Compound  Symmetry  System  Method  Remark  Result
LaPt2In2  I4/mmm  -  ML-DFT-r2SCAN  -  ħω_p 5.27 eV
amorphous Hf58Sc23Si14Al5 oxynitride with 81% N  -  -  ML-r2SCAN+rVV10  a learned potential made the glass  Young's modulus 170 GPa
CsHoCoSe3  Cmcm  -  ML-r2SCAN+rVV10 and PBEsol+U  -  static dielectric constant ε_0 12.1
C16H18Cl2N4  P-1  -  ML-DFT-HSE06  -  estimated band gap 3.78 eV
YMg(130) slab  No. 63  -  ML-DFT-r2SCAN  -  work function φ 3.34 eV
SrCa2Cu2ZnSi3(334) slab  No. 63  -  ML-DFT (LDA)  -  work function φ 3.75 eV
Mg6Pd5Zn(110) slab  No. 71  -  ML-DFT-r2SCAN  -  work function φ 3.97 eV
Mn3Si2NiO8  No. 2  -  ML-DFT-r2SCAN  -  electronic contribution to the dielectric constant from r2SCAN 3.66
MoAs2Te2  No. 156  C replacing As  an ML model of the study of a defect (r2SCAN+rVV10, against HSE06's band edges)  further charges may be stable  defect formation energy (DFE) with E_F at the center of the band gap, under defect-favoring growth conditions 2.42 eV
amorphous Ta50Al23Ba19Y8 oxide  -  -  ML-r2SCAN+rVV10  a learned potential made the glass  energy of formation -3.23 eV per atom
BaAg5(11-21) (P6/mmm)/GeTe(111) (Fm-3m)  -  -  ML-r2SCAN+rVV10 with HSE06 band edges  this method failed a lab check  φ_Bn 0.22 eV
Yb3Si5/CdSe(0001)  -  -  ML-DFT-r2SCAN  -  interface energy -0.67 J/m2
SiSe2  No. 122  Sb replacing Se  ML-r2SCAN+rVV10 with HSE06 band edges  further charges may be stable  trap level E_t − E_v (−/0) 1.85 eV
monolayer WSSe (S side down) in contact with Al(110)  -  -  ML-r2SCAN+rVV10  -  unrelaxed W_sep 0.59 J/m2
LiEuTiSe4  No. 57  -  ML-DFT-r2SCAN  -  B_0 40.5 GPa
ZnGeN2(100) (Pna2_1)/SrS2(112) (I4/mcm) interface  -  -  ML-r2SCAN+rVV10 with HSE06 band edges  -  valence band lineup (ZnGeN2 measured from SrS2) -1.23 eV
CsHgAlTe3  No. 15  -  ML-DFT-r2SCAN  -  static dielectric constant ε_0 12.3
amorphous Si74Fe19Ca7 oxynitride with 50% N  -  -  ML-r2SCAN+rVV10  a learned potential made the glass  energy of formation -1.87 eV per atom
Li3CaYGeN4  No. 12  -  ML-DFT-r2SCAN  -  electronic contribution to the dielectric constant from r2SCAN 5.41
CoAg3(102) slab  No. 123  -  ML-RPBE  -  O adsorption energy (RPBE) 0.66 eV
monolayer ZrSe3 in contact with Ru(10-11)  -  -  ML-r2SCAN+rVV10 with HSE06 band edges  this method failed a lab check  φ_Bn 0.14 eV
Li3Y2Ta12H2C13  Amm2  -  ML-DFT-r2SCAN  -  average linear thermal expansion coefficient at 300 K 6.5 ppm/K
ordered Cd0.5Zn0.5S  No. 1  -  ML-r2SCAN+rVV10  -  hole effective mass m_h* 0.98 m_0
NaWTaO6  No. 102  -  ML-DFT-r2SCAN  -  electronic contribution to the dielectric constant from r2SCAN 4.90